ML estimates for possibly hypothetical materials (not simulated directly).

hexagonal Ta2GaC (0001) deposited on orthorhombic K2PtS2 (001) | ML-r2SCAN+rVV10 with HSE06 band edges (remark: this method failed a lab check) | n-type SBH 1.90 eV
Pm-3m NdZn(100) on P-4m2 AlGaAs2(100) [zincblende (110)] | ML-r2SCAN+rVV10 with HSE06 band edges (remark: this method failed a lab check; 4f levels left out) | n-type SBH 0.81 eV
hexagonal TiB2 (10-12) deposited on rhombohedral CaUO4 (01-12) | ML-r2SCAN+rVV10 with HSE06 band edges (remark: this method failed a lab check) | n-type SBH 0.55 eV
cubic FeCo (110) deposited on orthorhombic YF3 (010) | ML-r2SCAN+rVV10 with HSE06 band edges (remark: this method failed a lab check) | n-type SBH 3.66 eV
tetragonal Ba2Nb5O9 (001) deposited on fluorite-type HgF2 (111) | ML-r2SCAN+rVV10 with HSE06 band edges (remark: this method failed a lab check) | n-type SBH -0.16 eV
rock-salt NdTe (100) deposited on tetragonal Cu2ZnGeS4 (001) | ML-r2SCAN+rVV10 with HSE06 band edges (remark: this method failed a lab check; 4f levels left out) | n-type SBH 0.58 eV
Pnma IrGe(011) on P-3m1 MgAl2C2(0001) | ML-r2SCAN+rVV10 with HSE06 band edges (remark: this method failed a lab check) | n-type SBH 1.78 eV
TaN (10-10) (P-62m) deposited on tetragonal AgAuF4 (100) | ML-r2SCAN+rVV10 with HSE06 band edges (remark: this method failed a lab check) | n-type SBH 0.98 eV